# ML estimates (not first-principles results)

We ran ML-r²SCAN on In16Bi15AsO48 (P1) and found that its energy of formation is -1.51 eV/atom. When Y6MgTa5O20 (P63mc) is calculated with ML-HSE06, the energy of formation is -3.23 eV/atom.